compound	symmetry	case	method	remark	ionization potential [eV]
SnSe2	Ibam	(011) surface, from the bulk band edges	ML-r2SCAN+rVV10	-	6.2
thallium scandium selenide (TlScSe2)	R-3m, #166	(10-110)-oriented surface, from the bulk band edges	ML-hybrid DFT (HSE06)	-	4.4
SnSb2Te4	R-3m, #166	(0001)-oriented surface, from the bulk band edges	ML-r2SCAN+rVV10	-	4.6
Rb4PuF10	C2/m	(100) surface, from the bulk band edges	ML-hybrid DFT (HSE06)	-	7.5
CuMg2(AsO4)2	Cc	(101) surface, from the bulk band edges	ML-hybrid DFT (HSE06)	-	8.5
bismuth indium tantalum oxide (BiInTa2O8)	P2/c, #13	(210)-oriented surface, from the bulk band edges	ML-hybrid DFT (HSE06)	-	7.6
strontium erbium telluride (SrEr2Te4)	Cccm, #66	(011)-oriented surface, from the bulk band edges	ML-r2SCAN+rVV10	4f levels left out	5.5
Ca3B2N4	Cmce	(011) surface, from the bulk band edges	ML-DFT (r2SCAN)	-	3.8
zinc indium gallium oxide (Zn3InGaO6)	R3m, #160	(11-20)-oriented surface, from the bulk band edges	ML-DFT (r2SCAN)	-	6.1
BaSrZrSnO6	C2/m, #12	(311)-oriented surface, from the bulk band edges	ML-DFT (r2SCAN)	-	6.5
Bi2OS2	Cmc21, #36	(010)-oriented surface, from the bulk band edges	ML-DFT (r2SCAN)	-	5.4
lanthanum beryllium indium sulfide (La3BeInS7)	P63, #173	(10-10)-oriented surface, from the bulk band edges	ML-hybrid DFT (HSE06)	-	5.8